# Predictions of a model fitted to DFT for real and hypothetical materials (not calculations)

Calculations on tetragonal CdBeTe2 (I-42d, No. 122) with ML-HSE06 yield a high-frequency dielectric constant of 7.14. Calculations on monoclinic Li3Cd2Be2Al3S10 (P21, No. 4) with ML-r2SCAN yield an ε∞ (r2SCAN) of 4.46. Calculations on trirutile ZnSb2O6 with ML-r2SCAN yield an ε∞ (r2SCAN) of 4.23. Calculations on rhombohedral TlGdTe2 (R-3m, No. 166) with ML-HSE06 yield a high-frequency dielectric constant of 8.9. Calculations on Au3NbSe3S (R3m) with ML-HSE06 yield a high-frequency dielectric constant of 6.84. Calculations on trigonal CaAg2S2 (P31c, No. 159) with ML-r2SCAN yield a high-frequency dielectric constant of 6.58. Calculations on Ga2Al4O8(O2) (Pnnm) with ML-HSE06 yield a high-frequency dielectric constant of 2.74. Calculations on monoclinic Ra2MgMoO6 (P21/c, No. 14) with ML-r2SCAN yield a high-frequency dielectric constant of 4.66.